Machine-learning estimates for real and hypothetical materials (not first-principles results).

Within ML-r2SCAN + SOC, C₁₀H₁₀AgF₆N₄PS (P2₁2₁2) is found to have a valence-band spin-splitting coefficient α of 0.092 eV Å.
Hf₄Mg₂ZnCd₂O₁₂ (P-1) was studied in ML-r2SCAN + SOC, where its valence-band spin-splitting coefficient α equals 0.000 eV Å.
Within ML-r2SCAN + SOC, K8ThMo6O24 (P-1) is found to have a valence-band spin-splitting coefficient α of 0.000 eV Å.
Within ML-r2SCAN + SOC, Na₂IrAgH₆ (P-3m1) is found to have a valence-band spin-splitting coefficient α of 0.000 eV Å.
Cs₅H₃Br₂ (C2/m) was studied in ML-r2SCAN + SOC, where its valence-band spin-splitting coefficient α equals 0.000 eV Å.
Pb₂CdO₂Br₂ (C2/m) was studied in ML-r2SCAN + SOC, where its valence-band spin-splitting coefficient α equals 0.000 eV Å.
KGaMo₂O₈ (C2/c) was studied in ML-r2SCAN + SOC, where its valence-band spin-splitting coefficient α equals 0.000 eV Å.
NaTl₃Cl₆ (P2₁/c) was studied in ML-r2SCAN + SOC, where its valence-band spin-splitting coefficient α equals 0.000 eV Å.
Li₁₀Ac₂UO₁₂ (I4/m) was studied in ML-r2SCAN + SOC, where its valence-band spin-splitting coefficient α equals 0.000 eV Å.
Within ML-r2SCAN + SOC, Cs₂SrThSe₄ (P2/m) is found to have a valence-band spin-splitting coefficient α of 0.000 eV Å.
Within ML-r2SCAN + SOC, NaSbSe₂ (C2/c) is found to have a valence-band spin-splitting coefficient α of 0.000 eV Å.
Within ML-r2SCAN + SOC, SrCa₃Ge₂ (Pmc2₁) is found to have a valence-band spin-splitting coefficient α of 0.128 eV Å.
Li₄CaSb₂ (R-3m) was studied in ML-r2SCAN + SOC, where its valence-band spin-splitting coefficient α equals 0.000 eV Å.
K₄Mg₂SnSi (Amm2) was studied in ML-r2SCAN + SOC, where its valence-band spin-splitting coefficient α equals 0.115 eV Å.
GaRh₃O₆ (R3) was studied in ML-r2SCAN + SOC, where its valence-band spin-splitting coefficient α equals 0.164 eV Å.
Bi₂C₂O₇ (Fd-3m) was studied in ML-r2SCAN + SOC, where its valence-band spin-splitting coefficient α equals 0.000 eV Å.